Surrogate-model predictions

monoclinic HfO2 [P21/c], nearest-neighbour pair of a single F atom replacing O and the C_i defect
functional: estimated HSE06
binding energy (positive if they attract) (between neutral defects): 2.47 eV